Surrogate-model predictions

Calculations on interstitial carbon (C_{i}) diffusion in zinc blende aluminum arsenide (q=+2) with ML-predicted r2SCAN meta-GGA yield a migration barrier of 0.92 eV. Calculations on As migration by the vacancy mechanism in Y2O3 in Ia-3 (bixbyite, on O's site, paired with a vacancy of O, charge +1) with ML-estimated r2SCAN meta-GGA yield a migration barrier of 2.26 eV. With estimated r2SCAN meta-GGA, we obtain for interstitial aluminum (Al_{i}) diffusion in zinc blende indium phosphide (q=+1) a migration barrier of 1.2 eV. With ML-predicted HSE06 hybrid DFT, we obtain for Lu on Ga's site next to interstitial O in zinc-blende GaP in F-43m an E_b (Lu_{Ga}^0 + O_{i}^0 → (Lu_{Ga}-O_{i})^0, positive if bound) of 0.36 eV. With ML-HSE06 hybrid DFT, we obtain for Sn on Ga's site next to interstitial Cr in CuAu-I ordered InGaAs2 in P-4m2 (an ordered alloy) (remark: shallow levels aren't counted) an E(+1/0) - E_VBM of 0.63 eV. Calculations on an O_{i}-Sn_{C} pair in 4H-silicon carbide with ML-predicted HSE06 hybrid DFT yield an E_b (Sn_{C}^+1 + O_{i}^+1 → (Sn_{C}-O_{i})^+2, positive if bound) of 1.15 eV. With estimated HSE06 hybrid DFT, we obtain for a Cu_{i}-Be_{C} pair in carbon in Fd-3m, no. 227 (remark: shallow levels aren't counted) an E(0/-1) - E_VBM of 1.53 eV. Calculations on Ga on O's site next to Nb on Al's site in θ-Al2O3 in C2/m with estimated HSE06 hybrid DFT yield an E_b (Ga_{O}^+3 + Nb_{Al}^+2 → (Ga_{O}-Nb_{Al})^+5, positive if bound) of -1.45 eV. With ML-r2SCAN meta-GGA, we obtain for interstitial nitrogen (N_{i}) diffusion in monoclinic zirconium dioxide (q=+5) a migration barrier of 1.51 eV. With surrogate HSE06 hybrid DFT, we obtain for an O_{i}-C_{Al} pair in w-aluminum nitride an E_b (C_{Al}^+1 + O_{i}^0 → (C_{Al}-O_{i})^+1, positive if bound) of 1.49 eV. With ML-HSE06 hybrid DFT, we obtain for B on Zn's site next to interstitial Be in zinc-blende ZnS in F-43m an E_b (B_{Zn}^+1 + Be_{i}^+2 → (B_{Zn}-Be_{i})^+3, positive if bound) of -0.45 eV. Calculations on F on O's site next to interstitial Co in tetragonal SrTiO3 in I4/mcm with ML-HSE06 hybrid DFT yield an E_b (F_{O}^+1 + Co_{i}^+1 → (F_{O}-Co_{i})^+2, positive if bound) of -0.06 eV. With ML-HSE06 hybrid DFT, we obtain for interstitial titanium (Ti_{i}) diffusion in rutile tin dioxide (q=+2) a migration barrier of 1.24 eV. Calculations on an O_{i}-Lu_{Hf} pair in monoclinic hafnia in P21/c, no. 14 with ML-estimated HSE06 hybrid DFT (remark: shallow levels aren't counted) yield an E_CBM - E(+2/+1) of 5.43 eV. Calculations on Be migration by the interstitial mechanism in SnO in P4/nmm (tetragonal, charge +2) with ML-predicted r2SCAN meta-GGA yield a migration barrier of 0.74 eV. With ML-predicted r2SCAN meta-GGA, we obtain for migration of the Li_{In}–V_{In} pair in bixbyite indium(III) oxide (q=-5) a migration barrier of 1.6 eV.